Surrogate-model predictions

* polar orthorhombic HfO2, W interstitial with charge +4: surrogate r2SCAN migration barrier 2.55 eV
* ZrO2 in P42/nmc, interstitially diffusing Ge in charge state -2, tetragonal: estimated HSE06 activation energy for migration 1.13 eV